Machine-learning estimates for possibly hypothetical materials (not first-principles results):

LiLa4RhO8 (space group Cmmm), (041) surface / ML-r2SCAN meta-GGA / ionization potential 3.72 eV
MnS (space group P63/mmc), (10-10) surface, from the bulk band edges / ML-HSE06 hybrid DFT / ionization potential 6.38 eV
amorphous Fe68Si27Y5 / ML-r2SCAN meta-GGA (remark: a learned potential made the glass) / ρ 6.49 g/cm^3
KₓNa₁₋ₓNbO₃ (x = 0.5)/LaAlₓY₁₋ₓO₃ (x = 0.75) heterostructure on a (001) La₀.₅Y₀.₅ScO₃ substrate / an ML model of a dielectric-dependent hybrid + spin-orbit coupling (remark: this method failed a lab check) / conduction band offset of LaAl₀.₇₅Y₀.₂₅O₃ with respect to K₀.₅Na₀.₅NbO₃ 3.13 eV
amorphous silicon yttrium oxynitride (Si₀.₈₁Y₀.₁₉O₁.₇₆₆N₀.₀₉₃) / ML-r2SCAN meta-GGA (remark: a learned potential made the glass) / predicted E_g (with band tails) 4.23 eV
GaSb/In₀.₅Al₀.₄₃₇₅Ga₀.₀₆₂₅As₀.₈₇₅Sb₀.₁₂₅ heterostructure on a (001) In₀.₈₇₅Al₀.₁₂₅As substrate / ML-HSE06 + spin-orbit coupling (remark: this method failed a lab check) / conduction band offset of In₀.₅Al₀.₄₃₇₅Ga₀.₀₆₂₅As₀.₈₇₅Sb₀.₁₂₅ with respect to GaSb -0.44 eV
H₂Si₂O₃ (HSQ) (space group #5) / ML-r2SCAN meta-GGA / ε_elec from r2SCAN 2.29
Pb3TiO5 (space group P4/ncc), (101) surface / ML-r2SCAN+U / ionization potential 5.29 eV
KYS₂ (space group #44), Mg_Y / ML-r2SCAN+rVV10 with HSE06 band edges (remark: further charges may be stable) / charge-state transition level (0/-1) referenced to the VBM 0.70 eV
Na₄Ag₂Te₃ (space group #11) / ML-r2SCAN and r2SCAN+rVV10 / total (electronic + ionic) dielectric constant 12.1
V₂NiPd (space group #139) / ML-DFT (PBEsol) / resistivity ρ at 300 K 19.0 uOhm cm
CuAu(101)/Ni₂B(101) stack / ML-r2SCAN+rVV10 (remark: this method failed a lab check) / work of separation 3.23 J/m^2
Ni(111)/SrF₂(110) stack / ML-r2SCAN+rVV10 with HSE06 band edges / electron injection barrier 3.96 eV
Co5In6 (space group Immm) / ML-r2SCAN meta-GGA / bulk elastic modulus 98 GPa
amorphous Pr2Si2O7 on InGaP2 / ML-r2SCAN with hybrid band edges (remark: a learned potential made the glass; this method failed a lab check; 4f levels left out) / conduction band offset of Pr₂Si₂O₇ with respect to InGaP₂ 2.59 eV
Ba4Bi3F17 (space group P1) / ML-HSE06 hybrid DFT / predicted energy band gap 6.43 eV
Rb₂LiPO₄ (space group #36) / ML-HSE06 hybrid DFT / high-frequency dielectric constant 2.39
amorphous Si53La39Y8 oxynitride with 37% N / ML-r2SCAN meta-GGA (remark: a learned potential made the glass) / predicted E_g (with band tails) 3.17 eV
AgNbO3/AgTaO3 on Sr0.5Pb0.5Zr0.25Sn0.75O3(001) / an ML model of a dielectric-dependent hybrid + spin-orbit coupling (remark: this method failed a lab check) / conduction band offset of AgTaO₃ with respect to AgNbO₃ 0.78 eV
BaZrO₃(110) [Pm3̄m]/Mg₂Si(110) [Fm3̄m] / ML-r2SCAN+rVV10 with HSE06 band edges / valence band offset of BaZrO₃ with respect to Mg₂Si -4.04 eV
Ca₂Ag₂Pd₃W₅Au₈ (space group #2), vacancy-mediated W self-diffusion, path: the easiest / ML-r2SCAN on a learned potential's paths / barrier height for migration 2.36 eV
Pt(100) [Fm3̄m] on MgSb₂O₆(001) [P4₂/mnm] / ML-r2SCAN+rVV10 with HSE06 band edges (remark: this method failed a lab check) / electron injection barrier 1.12 eV
Pd5Sr4 (space group Pa-3) / ML-r2SCAN meta-GGA / predicted energy band gap 0.00 eV
Na₃LiNi₄S₆O₂₄ (space group #15) / ML-HSE06 hybrid DFT / high-frequency dielectric constant 2.66